Surrogate-model predictions

compound, method, separation work [J/m^2]
cubic LaPb3(111)/cubic Co2FeAl(111) junction, ML-r2SCAN+rVV10, 2.49
tetragonal cadmium tin phosphide (100)/cubic barium stannate (100) junction, ML-r2SCAN+rVV10, 1.01